# ML estimates for possibly hypothetical materials (not calculations)

[an ML model of a learned potential] Y15.3Al13.7Si9.2O61.8 glass: ρ = 3.78 g/cc
[an ML model of a learned potential] amorphous Si43Ta37Y20 oxide: ρ = 4.80 g/cc